Estimates from a network trained on simulations for known or invented materials:

compound & space group & theory & remark & predicted direct band gap [eV] \\
\hline
CsFePF6 & C2, No. 5 & ML-HSE06 & - & 4.26 \\
ordered CeI0.5Cl2.5 & Pm, No. 6 & ML-r2SCAN+U+rVV10 & - & 1.91 \\
TbNi(SO4)(OH)3 & Pnma, No. 62 & ML-HSE06 & 4f levels left out & 5.65 \\
TiV2As2HO11 & P2_1, No. 4 & ML-HSE06 & - & 2.86 \\